Estimated by a model fitted to DFT

ML-estimated r2SCAN+rVV10 run on cubic Si(110) deposited on mullite-type Bi2Al4O9(010) finished: W_sep = 1.4 J m-2
ML-estimated r2SCAN+rVV10 run on B27-TiB(001) deposited on cubic OsSi(100) (remark: this method failed a lab check: work of separation) finished: W_sep = 4.6 J m-2
ML-estimated r2SCAN+rVV10 run on tetragonal Ba2ZrO4(001) deposited on orthorhombic YF3(010) finished: W_sep = 0.4 J m-2
ML-estimated r2SCAN+rVV10 run on tetragonal Ta5Ge3(101) deposited on orthorhombic Ge2ON2(100) (remark: this method failed a lab check: work of separation) finished: W_sep = 3.5 J m-2
ML-estimated r2SCAN+rVV10 run on monoclinic As2Te3(001) deposited on rhombohedral Ba2PCl(01-12) finished: W_sep = 0.6 J m-2
ML-estimated r2SCAN+rVV10 run on orthorhombic CoGe2(111) deposited on bcc Na(100) finished: W_sep = 1.3 J m-2
ML-estimated r2SCAN+rVV10 run on AlB2-type YSi2(11-20) deposited on cubic MgAg(111) finished: W_sep = 1.6 J m-2
ML-estimated r2SCAN+rVV10 run on hexagonal Ru(10-10) deposited on orthorhombic ScSi(010) finished: W_sep = 3.8 J m-2
ML-estimated r2SCAN+rVV10 run on fcc Rh(111) deposited on orthorhombic CaCl2(110) (remark: this method failed a lab check: work of separation) finished: W_sep = 0.6 J m-2
ML-estimated r2SCAN+rVV10 run on monoclinic Ni3Sn4(001) deposited on bcc V(100) finished: W_sep = 3.1 J m-2
ML-estimated r2SCAN+rVV10 run on cubic BaTe(100) deposited on antiperovskite Na3OCl(100) finished: W_sep = 0.5 J m-2
ML-estimated r2SCAN+rVV10 run on tetragonal Mn2Au(001) deposited on orthorhombic Pd3S(001) finished: W_sep = 3.2 J m-2
ML-estimated r2SCAN+rVV10 run on cubic AgCl(100) deposited on orthorhombic CaZrO3(001) finished: W_sep = 0.7 J m-2
ML-estimated r2SCAN+rVV10 run on P6/mmm HfB2(10-11) on Cmcm NiB(010) finished: W_sep = 3.6 J m-2
ML-estimated r2SCAN+rVV10 run on hexagonal Ti2AlC(0001) deposited on hexagonal Sm(0001) finished: W_sep = 2.9 J m-2
ML-estimated r2SCAN+rVV10 run on Bi(0001)/lithium niobate-structured LiTaO3(11−20) interface (remark: this method failed a lab check: a work of adhesion's change between two substrates) finished: W_sep = 0.3 J m-2
ML-estimated r2SCAN+rVV10 run on P42/mnm TaO2(100) on Fm-3m Li2O(111) (remark: this method failed a lab check: work of separation) finished: W_sep = 0.5 J m-2
ML-estimated r2SCAN+rVV10 run on cubic MgS(100) deposited on orthorhombic SrHfO3(101) finished: W_sep = 0.9 J m-2
ML-estimated r2SCAN+rVV10 run on cubic ScAl3(100) deposited on monoclinic Al2O3(100) (remark: this method failed a lab check: work of separation) finished: W_sep = 0.7 J m-2
ML-estimated r2SCAN+rVV10 run on cubic YH2(110) deposited on cubic LaZn(110) finished: W_sep = 2.1 J m-2
ML-estimated r2SCAN+rVV10 run on Chevrel-phase Mo3Te4(11-20) deposited on tetragonal AlGaAs2(100) [zincblende (110)] (remark: this method failed a lab check: work of separation) finished: W_sep = 0.6 J m-2
ML-estimated r2SCAN+rVV10 run on cubic HfC(100) deposited on hexagonal BaNiO3(11-20) (remark: this method failed a lab check: work of separation) finished: W_sep = 1.6 J m-2
ML-estimated r2SCAN+rVV10 run on bcc Li(100) deposited on cubic Pd3Sn(100) finished: W_sep = 2.8 J m-2
ML-estimated r2SCAN+rVV10 run on orthorhombic Cr3C2(001) deposited on fcc Pt(110) finished: W_sep = 5.1 J m-2